Estimated by a model fitted to DFT

| Formula | Symmetry | System | Functional | Remark | Result |
|---|---|---|---|---|---|
| polar orthorhombic HfO2 | Pca21, no. 29 | La atom occupying a Hf lattice site adjacent to a Hf monovacancy | surrogate HSE06 | shallow levels aren't counted | (-3/-2) triple acceptor level above the valence band 1.99 eV |
| cubic Cu2O | Pn-3m, no. 224 | In atom occupying a Cu lattice site adjacent to a W atom occupying a Cu lattice site | ML-HSE06 | shallow levels aren't counted | (0/+1) donor level above the valence band 1.47 eV |
| anatase TiO2 | - | Zn atom occupying a Ti lattice site adjacent to a Zr atom occupying a Ti lattice site | ML-estimated HSE06 | shallow levels aren't counted | (+1/+2) double donor level above the valence band 0.51 eV |
| zircon-type ZrSiO4 | - | C atom occupying an O lattice site adjacent to a Na atom occupying a Si lattice site | ML-predicted HSE06 | shallow levels aren't counted | (+2/+3) triple donor level above the valence band 2.68 eV |
| zinc-blende CdTe | - | Te monovacancy adjacent to a Cd interstitial | surrogate HSE06 | shallow levels aren't counted | (+2/+4) transition level above the valence band 0.07 eV |
| cubic CaF2 | Fm-3m, no. 225 | Sn atom occupying a Ca lattice site adjacent to a Ti atom occupying a Ca lattice site | surrogate HSE06 | shallow levels aren't counted | (-3/-2) triple acceptor level above the valence band 9.32 eV |
| MgO | Fm-3m | Ga on Mg's site next to interstitial Li | estimated HSE06 | shallow levels aren't counted | (0/+2) transition level above the valence band 5.11 eV |
| sinoite (Si2N2O) | - | Zn atom occupying a Si lattice site adjacent to a Zr atom occupying a Si lattice site | surrogate HSE06 | shallow levels aren't counted | acceptor ionization energy (-1/0) 1.25 eV |
| zinc-blende ZnSe | F-43m | Ba on Zn's site next to interstitial C | estimated HSE06 | shallow levels aren't counted | (0/+1) donor level above the valence band 0.74 eV |
| β-Ga2O3 | C2/m, no. 12 | Sc atom occupying a Ga lattice site adjacent to a Ti atom occupying a Ga lattice site | ML-HSE06 | shallow levels aren't counted | (0/+1) donor level above the valence band 3.58 eV |
| wurtzite BeO | - | Li atom occupying a Be lattice site adjacent to a P atom occupying a Be lattice site | ML-estimated HSE06 | shallow levels aren't counted | (-4/-2) transition level above the valence band 8.91 eV |
| zincite (ZnO) | - | Zr atom occupying a Zn lattice site adjacent to the Cr interstitial | ML-predicted HSE06 | shallow levels aren't counted | (+3/+4) transition level above the valence band 0.74 eV |
| monoclinic ZrO2 | P21/c, no. 14 | F atom occupying an O lattice site adjacent to an O interstitial | surrogate HSE06 | shallow levels aren't counted | (+1/+2) double donor level above the valence band 0.73 eV |
| tetragonal HfSiO4 | I41/amd, no. 141 | Be atom occupying a Hf lattice site adjacent to the Fe interstitial | ML-estimated HSE06 | shallow levels aren't counted | (-2/-1) double acceptor level above the valence band 5.57 eV |
| monoclinic ZnGaInO4 | P2/m, no. 10 | B atom occupying a Zn lattice site adjacent to Ga on the O site, modeled as an ordered alloy | estimated HSE06 | shallow levels aren't counted | (+2/+4) transition level above the valence band 1.45 eV |
| β-Si3N4 | - | As atom occupying a N lattice site adjacent to the C interstitial | ML-predicted HSE06 | shallow levels aren't counted | (-2/-1) double acceptor level above the valence band 4.06 eV |